ML-r2SCAN predicts that LaCu2 on BP(001) has an energy per unit interface area of -0.28 J m-2. ML-r2SCAN+rVV10 predicts that amorphous In62Mg30Sn8 oxide (remark: a learned potential made the glass) has a material density of 6.02 g/cc. ML-r2SCAN+rVV10 gives Rb₂PaSnTe₄ (P2/m) an incompressibility of 28.6 GPa. ML-HSE06 predicts that CsCuAu₂Se₂ (C2/m) has an estimated bandgap energy of 2.04 eV.